Estimates for ideal, clean interfaces

Pm-3m FeNi3(100) on Im-3m Nb(100) / ML-predicted r²SCAN+rVV10 / work of separation: 4.62 J/m²
Nb$_3$Sn (100)/Rb$_2$S$_3$ (010) / ML-predicted r²SCAN+rVV10 (remark: this method failed a lab check: work of separation) / work of separation: 2.86 J/m²
NbB (111)/In (101) / ML-predicted r²SCAN+rVV10 / work of separation: 2.4 J/m²
Pt$_3$Si (11$\bar{1}$)/AgBr (100) / ML-predicted r²SCAN+rVV10 (remark: this method failed a lab check: work of separation) / work of separation: 1.29 J/m²